Estimated by a model fitted to DFT

monoclinic ZrO2, nearest-neighbor pair of an extra, interstitial lithium atom and a F_O substitution / estimated HSE06 / binding energy (positive if they attract) (between neutral defects) 0.37 eV
2H-MoS2 in P63/mmc, O substituting for S as a nearest neighbour of B on the Mo sublattice / ML-estimated HSE06 / neutral binding energy 0.28 eV
diamond (C), O on the C site paired with a Pd atom occupying a C site / surrogate HSE06 (remark: shallow levels aren't counted) / energy of the +2/+1 transition above the valence band top 0.2 eV
litharge-type SnO, single Sn vacancy as a nearest neighbour of the Fe_Sn substitutional defect / ML-HSE06 (remark: shallow levels aren't counted) / thermodynamic charge transition level (0/-1) from the valence band 0.14 eV
zinc blende GaP, defect pair of Mo on the Ga site and vanadium at an interstitial site / surrogate HSE06 / binding energy (positive if they attract) (between neutral defects) 1.26 eV
wurtzite BeO, vacancy-mediated Cl_O (V_O partner) in the +1 charge state / surrogate r2SCAN / rate-limiting migration barrier 5.1 eV
SiGe, ordered as zinc blende (the real alloy is random), Ni on interstitial sites, q = 0 / ML-HSE06 / migration barrier 0.43 eV
h-BN, nearest-neighbor pair of Y substituting for B and Sc in place of one B atom / ML-predicted HSE06 / binding energy (positive if they attract) (Sc_B(-1) + Y_B(0) → Sc_B–Y_B(-1)) 0.9 eV
wurtzite GaN, Li-on-Ga substitution directly beside the V_Ga defect / ML-HSE06 (remark: shallow levels aren't counted) / 0/-1 level relative to the VBM 1.27 eV
rock-salt MgO, nitrogen interstitial beside a B_Mg substitution / ML-estimated HSE06 / binding energy with pair and constituents neutral 5.24 eV
rutile SnO2, Fe_Sn-V_O complex / estimated HSE06 / binding energy (positive if they attract) (Fe_Sn(0) + v_O(0) → Fe_Sn–v_O(0)) 0.21 eV
3C-SiC in F-43m, Bi on C's site next to vanadium (V, which isn't a vacancy) on C's site / ML-hybrid DFT (HSE06) / Eb (positive if bound) for EF = Ev + Eg/2 -0.05 eV
monoclinic HfO2, F on O's site next to interstitial C / estimated HSE06 (remark: shallow levels aren't counted) / E_C − ε(-1/-2) 0.93 eV
zinc-blende ZnS, chlorine on the sulfur site next to sodium on the zinc site / estimated HSE06 / binding energy (positive if they attract) (between neutral defects) 4.24 eV
YF3, Br atom at an interstitial site in charge state +1, orthorhombic / ML-estimated r2SCAN / migration barrier 0.92 eV
rutile TiO2, Fe on Ti's site next to a vacancy of O / estimated HSE06 (remark: shallow levels aren't counted) / transition level for +1/0 relative to the VBM 2.91 eV
rutile GeO2 in P42/mnm, nearest-neighbour configuration of a single Ge vacancy and a single Li interstitial / ML-estimated HSE06 / energy gain upon v_Ge(-4) + Li_i(+1) → v_Ge–Li_i(-3) 3.72 eV
β-Ga2O3 in C2/m, La_Ga substitution paired with a H_i interstitial / ML-predicted HSE06 / binding energy (positive if they attract) (La_Ga(+1) + H_i(+1) → La_Ga–H_i(+2)) -0.06 eV
α-quartz SiO2, extra, interstitial Cu atom next to a Na atom at an interstitial site / estimated HSE06 / energy released by the reaction Cu_i(+1) + Na_i(+1) → Cu_i–Na_i(+2) -0.97 eV
CdTe in F-43m, mobile interstitial Co in the +3 charge state, zinc-blende / ML-r2SCAN / migration barrier 0.72 eV
antiferrodistortive SrTiO3, Hf substituting for Sr next to substitutional Sn on the Sr site / estimated HSE06 (remark: shallow levels aren't counted) / E(+4/+2) − E_VBM 2.58 eV
diamond cubic Si, interstitial hydrogen next to vanadium at a substitutional site / estimated HSE06 / pair binding energy (energy cost of separating the pair) for (vanadium_Si-H_i)⁺ from vanadium_Si⁰ + H_i⁺ 0.61 eV
zinc-blende ZnSe in F-43m, Be on Zn's site next to C on Se's site / estimated HSE06 (remark: shallow levels aren't counted) / +2/0 transition level relative to the CBM (downward) 2.23 eV
zinc-blende GaAs, single Mg atom replacing Ga with substitutional Sr on the Ga site as its nearest neighbour / ML-predicted HSE06 / binding energy (positive if they attract) (Mg_Ga(-1) + Sr_Ga(0) → Mg_Ga–Sr_Ga(-1)) 0.13 eV
wurtzite AlN, Sc at an Al site next to Te at a N site / ML-predicted HSE06 (remark: shallow levels aren't counted) / (+3/+2) level measured from the valence band maximum 0.41 eV
InGaAs2, Ba interstitial [+2], ordered zinc-blende / estimated r2SCAN / migration enthalpy 1.32 eV
zinc-blende BAs, Re on B's site next to Zn on B's site / ML-predicted HSE06 (remark: shallow levels aren't counted) / transition level above valence band (0/-1) 1.56 eV
ZB InP, nearest-neighbor pair of an Y_In substitution and O substituting for P / ML-estimated HSE06 / binding energy (positive if they attract) (Fermi level at mid-gap) 0.6 eV
α-Al2O3, B_Al-Se_O complex / ML-estimated HSE06 / energy gain upon B_Al(-2) + Se_O(0) → B_Al–Se_O(-2) 1.57 eV
TaC, vacancy-assisted Sc on Ta sites (with V_Ta), rock-salt / ML-estimated r2SCAN / long-range migration barrier 4.66 eV
Al in Fm-3m, Te migration by the vacancy mechanism, fcc, on Al's site, paired with a vacancy of Al / estimated r2SCAN / activation energy for migration 0.92 eV
β-Si3N4 in P63/m, substitutional P on the Si sublattice next to a Na interstitial / estimated HSE06 / energy gain upon P_Si(-1) + Na_i(-1) → P_Si–Na_i(-2) 2.52 eV